Values estimated by a neural network for real and hypothetical materials:

We ran ML-r²SCAN on GdAl22O34 (P-1, #2) and found that its ΔE to next CB (same spin) is 0.1 eV. We ran ML-r2SCAN+U on potassium manganese fluoride (Pnma, #62) and found that its ΔE to next CB (same spin) is 1.2 eV. We ran ML-r2SCAN+U on NaCa3MoO6 (C2/c) and found that its ΔE to next CB (same spin) is 0.0 eV. We ran ML-r2SCAN+U on BAsFe2O6 (Ibca, #73) and found that its ΔE to next CB (same spin) is 0.0 eV.